Machine-learning estimates, not calculations

{"compound": "Pnma NiGe (101) on a P63/mmc RhTe (10-10) substrate", "method": "ML-estimated r²SCAN+rVV10", "work of separation W_sep [J m-2]": 1.62}
{"compound": "Pm-3m MgAu (110) on a P42/mnm MnF2 (110) substrate", "method": "ML-estimated r²SCAN+rVV10", "remark": "this method failed a lab check: work of separation", "work of separation W_sep [J m-2]": 1.14}
{"compound": "P63/mmc Pt2Si3 (0001) on a Pm-3m PdCu3 (111) substrate", "method": "ML-estimated r²SCAN+rVV10", "work of separation W_sep [J m-2]": 2.98}
{"compound": "P63/mcm Hf5Si3 (10-10) on a Pm-3m Fe4N (100) substrate", "method": "ML-estimated r²SCAN+rVV10", "work of separation W_sep [J m-2]": 4.72}
{"compound": "P63/mmc Sr (0001) on a P63/mmc Nb2AlC (0001) substrate", "method": "ML-estimated r²SCAN+rVV10", "work of separation W_sep [J m-2]": 2.08}
{"compound": "P2/c MgWO4 (010) on a Pnma SrY2O4 (001) substrate", "method": "ML-estimated r²SCAN+rVV10", "work of separation W_sep [J m-2]": 1.23}
{"compound": "I4/mmm Pt2Si (112) on a P-62m Pd2Ge (10-10) substrate", "method": "ML-estimated r²SCAN+rVV10", "work of separation W_sep [J m-2]": 2.86}
{"compound": "Pnma LaInO3 (100) on a Pnma YScO3 (001) substrate", "method": "ML-estimated r²SCAN+rVV10", "work of separation W_sep [J m-2]": 2.7}
{"compound": "Fm-3m LaSe (100) on a P3221 CaIr2P2 (10-10) substrate", "method": "ML-estimated r²SCAN+rVV10", "remark": "this method failed a lab check: work of separation", "work of separation W_sep [J m-2]": 1.57}
{"compound": "Pm-3m NdCd (111) on a P4/mmm MnPt (101) substrate", "method": "ML-estimated r²SCAN+rVV10", "work of separation W_sep [J m-2]": 2.9}
{"compound": "I4/mmm NbGa3 (112) on a Fm-3m ZrN (100) substrate", "method": "ML-estimated r²SCAN+rVV10", "work of separation W_sep [J m-2]": 2.01}
{"compound": "P63/mmc Ti (0001) on an I41/a SrZnF4 (101) substrate", "method": "ML-estimated r²SCAN+rVV10", "remark": "this method failed a lab check: work of separation", "work of separation W_sep [J m-2]": 2.48}
{"compound": "Pm-3m ScPd3 (110) on a Fm-3m Au (110) substrate", "method": "ML-estimated r²SCAN+rVV10", "work of separation W_sep [J m-2]": 3.76}
{"compound": "Im-3m Na (110) on a Pm-3m LaAlO3 (110) substrate", "method": "ML-estimated r²SCAN+rVV10", "remark": "this method failed a lab check: work of separation", "work of separation W_sep [J m-2]": 0.73}
{"compound": "P42/mnm RuO2 (110) on a Pm-3m PdCu3 (110) substrate", "method": "ML-estimated r²SCAN+rVV10", "work of separation W_sep [J m-2]": 1.92}
{"compound": "P4/mmm NbIr (101) on an I-42m Ag2ZnSnS4 (110) substrate", "method": "ML-estimated r²SCAN+rVV10", "remark": "this method failed a lab check: work of separation", "work of separation W_sep [J m-2]": 2.32}
{"compound": "I4/m Ta4N5 (100) on a P63/mmc Os (10-10) substrate", "method": "ML-estimated r²SCAN+rVV10", "work of separation W_sep [J m-2]": 3.71}
{"compound": "P63/m Nb3Se4 (10-10) on a Fd-3m Ge (110) substrate", "method": "ML-estimated r²SCAN+rVV10", "remark": "this method failed a lab check: work of separation", "work of separation W_sep [J m-2]": 1.44}
{"compound": "Fm-3m HfC(100) on P63/mmc Pm(0001)", "method": "ML-estimated r²SCAN+rVV10", "work of separation W_sep [J m-2]": 2.37}
{"compound": "AgMg (110)/IrO2 (110) interface", "method": "ML-estimated r²SCAN+rVV10", "remark": "this method has passed no lab check, and failed one on pairs that react", "work of separation W_sep [J m-2]": 3.11}
{"compound": "P-31c Ti6O (0001) on a P63/mmc VP (10-10) substrate", "method": "ML-estimated r²SCAN+rVV10", "work of separation W_sep [J m-2]": 4.35}
{"compound": "Fd-3m ZnGa2O4 (110) on a R-3m NaHF2 (01-12) substrate", "method": "ML-estimated r²SCAN+rVV10", "work of separation W_sep [J m-2]": 0.98}
{"compound": "Pm-3m HoHg(111) on Fd-3m YIr2(111)", "method": "ML-estimated r²SCAN+rVV10", "work of separation W_sep [J m-2]": 3.95}
{"compound": "La (001)/β-gallia-structured Ga2O3 (010) interface", "method": "ML-estimated r²SCAN+rVV10", "remark": "this method failed a lab check: a work of adhesion's change between two substrates", "work of separation W_sep [J m-2]": 3.2}
{"compound": "Pnma NdRhO3 (001) on a R-3m NaLuS2 (10-14) substrate", "method": "ML-estimated r²SCAN+rVV10", "work of separation W_sep [J m-2]": 1.16}
{"compound": "Pm-3m MgAg(110) on P6222 NbSi2(10-10)", "method": "ML-estimated r²SCAN+rVV10", "work of separation W_sep [J m-2]": 2.18}
{"compound": "CuAu (101)/Ti5Si3 (10−10) interface", "method": "ML-estimated r²SCAN+rVV10", "remark": "this method has passed no lab check, and failed one on pairs that react", "work of separation W_sep [J m-2]": 3.44}
{"compound": "Fm-3m Li2Se (111) on a R-3m RbSmS2 (0001) substrate", "method": "ML-estimated r²SCAN+rVV10", "work of separation W_sep [J m-2]": 0.27}
{"compound": "RuAl (110)/MoN-terminated MoN (11−20) interface", "method": "ML-estimated r²SCAN+rVV10", "remark": "this method has passed no lab check, and failed one on pairs that react", "work of separation W_sep [J m-2]": 3.85}
{"compound": "Tl (0001)/Ti-terminated Ti2SnC (0001) interface", "method": "ML-estimated r²SCAN+rVV10", "remark": "this method has passed no lab check, and failed one on pairs that react", "work of separation W_sep [J m-2]": 2.32}
{"compound": "Fm-3m Ca(111) on P63/mmc ZrNi3(0001)", "method": "ML-estimated r²SCAN+rVV10", "work of separation W_sep [J m-2]": 2.42}
{"compound": "P63/mmc AuSn(10-11) on Cmcm BaPd(010)", "method": "ML-estimated r²SCAN+rVV10", "work of separation W_sep [J m-2]": 1.77}